Calculated results with some random noise added

approximate r2SCAN run on WS2 (P63/mmc), Si migration by the interstitial mechanism, bulk 2H, charge 0 finished: diffusion barrier (within the (0 0 1) plane) = 0.56 eV
approximate HSE06 run on wurtzite ZnO, interstitial C atom in charge state +2 finished: migration energy (within the (0 0 1) plane) = 1.35 eV
approximate r2SCAN run on 3C-SiC, -1 state of H_i (remark: The final single points moved r2SCAN's barrier by -0.21 eV, so it depends on the k-points, or on which electronic state a run finds; At the lowest form or the saddle a carrier is only weakly bound, and spreads over much of the supercell) finished: long-range migration barrier (in all three dimensions) = 1.52 eV
approximate HSE06 run on AlN, vacancy-mediated Ga_Al (V_Al partner) in the -3 charge state, wurtzite finished: migration barrier (within the (0 0 1) plane) = 2.83 eV
approximate r2SCAN run on YOF, 0 state of mobile interstitial He, rhombohedral finished: activation energy for migration (within the (0 0 1) plane) = 1.73 eV
approximate HSE06 run on BeO, N(O) diffusing via V(O), q = +1, wurtzite finished: migration barrier (within the (0 0 1) plane) = 2.43 eV
approximate HSE06 run on MgO, C_O–V_O complex in the 0 charge state, rock-salt, unpaired electrons: 2 (remark: If the spin changes on the way, to 0 unpaired electrons, the barrier in r2SCAN could be as low as 3.45 eV; If the spin changes on the way, to 0 unpaired electrons, the barrier in HSE06 could be as low as 3.22 eV) finished: activation energy for migration (in all three dimensions) = 3.96 eV
approximate HSE06 run on Y2O3 (Ia-3), interstitial C diffusion, bixbyite, charge +4 finished: migration enthalpy (in all three dimensions) = 2.04 eV